Estimates, from a fitted model

Columns: ML-estimated E_g [electron-volts]; ML-estimated θ_D [K]; ML-estimated formation enthalpy [eV per atom]
F4PbSe3 2.77 175 -1.41
CuGaO4 1.87 442 -1.03
Ba3Nb2O2(AsO4)4 3.79 325 -2.37
AgIO4Pb4 2.51 141 -0.95
Se15Tl4Zr3 1.11 165 -0.78
ScSBr 3.07 240 -2.12
Cu0.9Fe0.1O 1.59 368 -0.86
K2Zn2.91Ba0.09Se4 2.96 214 -1.10